| compound | theory | remark | predicted optical band gap E_g from the Tauc plot [eV] |
|---|---|---|---|
| amorphous Si36Zr35Ca29 oxide | ML-r2SCAN with HSE06's shift | a learned potential made the glass; this method failed a lab check | 5.62 |
| amorphous Si0.53Zr0.37Y0.1O1.567N0.255 | ML-r2SCAN with HSE06's shift | a learned potential made the glass; this method failed a lab check | 4.51 |
| amorphous Sn65B18Si11Cu6 oxide | ML-r2SCAN with HSE06's shift | a learned potential made the glass; this method failed a lab check | 2.81 |
| amorphous Ge17Sb10Te73 | ML-r2SCAN with HSE06's shift | a learned potential made the glass; this method failed a lab check | 0.54 |
| amorphous 45.6B2O3·29.8Y2O3·24.6HfO2 | ML-r2SCAN with HSE06's shift | a learned potential made the glass; this method failed a lab check | 6.21 |
| amorphous Ge28Te38Se34 | ML-r2SCAN with HSE06's shift | a learned potential made the glass; this method failed a lab check | 0.90 |
| amorphous 56.2In2O3·32.8SiO2·10.9ZnO | ML-r2SCAN with HSE06's shift | a learned potential made the glass; this method failed a lab check | 2.61 |
| amorphous 78.8PbO·21.2B2O3 | ML-r2SCAN with HSE06's shift | a learned potential made the glass; this method failed a lab check | 3.20 |
| amorphous As31Sb52Te17 | ML-r2SCAN with HSE06's shift | a learned potential made the glass; this method failed a lab check | 0.32 |
| amorphous 58SiO2·42ZnO | ML-r2SCAN with HSE06's shift | a learned potential made the glass; this method failed a lab check | 4.35 |
| amorphous Sb21P15Se64 | ML-r2SCAN with HSE06's shift | a learned potential made the glass; this method failed a lab check | 1.46 |
| amorphous Al31Sr30P22Y17 oxide | ML-r2SCAN with HSE06's shift | a learned potential made the glass; this method failed a lab check | 6.02 |
| amorphous 38.3Ta2O5·24.2Sc2O3·33.3TiO2·4.2La2O3 | ML-r2SCAN with HSE06's shift | a learned potential made the glass; this method failed a lab check | 4.46 |
| amorphous In10Ge15Te75 | ML-r2SCAN with HSE06's shift | a learned potential made the glass; this method failed a lab check | 0.62 |
| amorphous Hf74Al19Y7 oxynitride with 50% N | ML-r2SCAN with HSE06's shift | a learned potential made the glass; this method failed a lab check | 3.36 |
| amorphous Zn39Ti28Se33 | ML-r2SCAN with HSE06's shift | a learned potential made the glass; this method failed a lab check | 2.20 |